Within ML-r2SCAN+rVV10, a-Al–Si–Hf–Ti–O (22.6 at.% Al, 8.9 at.% Si, 3 at.% Hf, 2.6 at.% Ti and 62.9 at.% O) (remark: a learned potential made the glass) is found to have a density (d) of 3.6 g/cm^3.
a-Al–P–O–N (24.7 at.% Al, 12.7 at.% P, 50.1 at.% O and 12.5 at.% N) was studied in ML-r2SCAN+rVV10 (remark: a learned potential made the glass), where its density (d) equals 3.0 g/cm^3.
amorphous As34W44S22 was studied in ML-r2SCAN+rVV10 (remark: a learned potential made the glass), where its density (d) equals 10.2 g/cm^3.
a-Zr–Si–O (32.3 at.% Zr, 1 at.% Si and 66.7 at.% O) was studied in ML-r2SCAN+rVV10 (remark: a learned potential made the glass), where its density (d) equals 5.4 g/cm^3.
a-W–Zr–Al–O (11.7 at.% W, 10.2 at.% Zr, 9 at.% Al and 69.1 at.% O) was studied in ML-r2SCAN+rVV10 (remark: a learned potential made the glass), where its density (d) equals 5.2 g/cm^3.
Within ML-r2SCAN+rVV10, a-Si–Ca–O–N (24.4 at.% Si, 20.8 at.% Ca, 25.2 at.% O and 29.6 at.% N) (remark: a learned potential made the glass) is found to have a density (d) of 2.9 g/cm^3.
Within ML-r2SCAN+rVV10, a-Si–Ti–O (18.3 at.% Si, 15 at.% Ti and 66.7 at.% O) (remark: a learned potential made the glass) is found to have a density (d) of 2.8 g/cm^3.
FeTiB amorphous alloy (atomic ratio Fe:Ti:B = 76:9:15) was studied in ML-r²SCAN (remark: a learned potential made the glass), where its density (d) equals 7.1 g/cm^3.
Within ML-r2SCAN+rVV10, amorphous Si₁₁Sb₆₆Te₂₃ (remark: a learned potential made the glass) is found to have a density (d) of 5.7 g/cm^3.
amorphous Al65Zr35 oxide was studied in ML-r2SCAN+rVV10 (remark: a learned potential made the glass), where its density (d) equals 4.1 g/cm^3.
Within ML-r2SCAN+rVV10, a-Ge–Sn–Ga–O (16.5 at.% Ge, 12 at.% Sn, 5.8 at.% Ga and 65.7 at.% O) (remark: a learned potential made the glass) is found to have a density (d) of 5.2 g/cm^3.
Within ML-r2SCAN+rVV10, a-W–Ti–La–O (20.5 at.% W, 3.8 at.% Ti, 2.7 at.% La and 73 at.% O) (remark: a learned potential made the glass) is found to have a density (d) of 5.4 g/cm^3.